Estimates for ideal, clean interfaces

According to estimated r²SCAN+rVV10, CuSe2(010) deposited on AgScO2(0001) (remark: this method failed a lab check: work of separation) has a work of separation of 1.03 J/m². At the estimated r²SCAN+rVV10 level, Pt3Ge(112) deposited on MgAl2O4(110) (remark: this method failed a lab check: work of separation) shows a work of separation of 1.28 J/m². At the estimated r²SCAN+rVV10 level, PtAl(111) deposited on Bi2Te3(0001) (remark: this method failed a lab check: work of separation) shows a work of separation of 1.11 J/m². At the estimated r²SCAN+rVV10 level, P21/m MoTe2(001) on R-3m LiPb(11-20) shows a work of separation of 0.49 J/m². According to estimated r²SCAN+rVV10, InSb(110) deposited on Sb2S3(100) has a work of separation of 0.21 J/m². At the estimated r²SCAN+rVV10 level, Pnma Pt3Ge2(001) on P-3m1 ZrS2(0001) (remark: this method failed a lab check: work of separation) shows a work of separation of 0.37 J/m². According to estimated r²SCAN+rVV10, Cs2TeBr6(100) deposited on GaP(100) has a work of separation of 0.25 J/m². According to estimated r²SCAN+rVV10, KrF2(101) deposited on La2Zr2O7(110) has a work of separation of 0.73 J/m².